A fitted model's guesses (not simulated directly):

With ML-DFT (r2SCAN), we obtain for AlVTiN (P-3m1, #164) a rms Fermi velocity of 3.0 ×10⁵ m/s. Calculations on PdPuSi2 (Cmcm, #63) with ML-DFT (r2SCAN) yield a reflectance (633 nm) of 52 %. With ML-DFT (r2SCAN), we obtain for Sn3GaHf5 (P63/mcm, #193) a lowest plasmon of 17 eV. Calculations on Sn2NiAl2 (C2/m, #12) with ML-DFT (r2SCAN) yield an estimated band gap with spin-orbit coupling of 0.0 eV. With ML-hybrid DFT (HSE06), we obtain for W4Ta3La7O30 (R3, #146) an estimated least direct gap of 4.6 eV. With ML-DFT (r2SCAN), we obtain for AuNiCa2 (Amm2, #38) a permittivity at 633 nm (ε1) of -4. With ML-r²SCAN+rVV10, we obtain for Mn2BaSb2 (P-3m1, #164) a sunlight absorbed by an opaque piece of 63 %. With ML-DFT (r2SCAN), we obtain for LaTi2Mg9 (R-3m) a hydrostatic bulk modulus of 48 GPa. Calculations on Ni8GePt11 (R3m) with ML-DFT (r2SCAN) yield a lowest plasma frequency of 3.5 eV. Calculations on ordered Sr2La3Si2.5Sn7.5 (Pmmm, #47) with ML-DFT (r2SCAN) yield a reflectance (550 nm) of 53 %. Calculations on orthorhombic RbH2AsO4 with ML-DFT (r2SCAN) yield a largest shear d of 5 pC/N. With ML-DFT (r2SCAN), we obtain for Zn9NbNi2Ba3 (P-3m1, #164) a hydrostatic bulk modulus of 59 GPa. Calculations on CuInSe2(110) with a Mo(110) overlayer with ML-r²SCAN+rVV10 yield an interface dipole of 0.2 eV. With ML-DFT (r2SCAN), we obtain for ZnMgLaY (F-43m, #216) a reflectance (650 nm) of 56 %. With ML-r²SCAN+U, we obtain for MnGe2Bi2P6O24 (R-3, #148) an elastic constant (C44) of 52 GPa. Calculations on a neutral hafnium monovacancy (VHf) in HfGeO4 (P-1, #2) (Hf-rich) with ML-DFT (r2SCAN) yield a unrelaxed formation energy of 19 eV.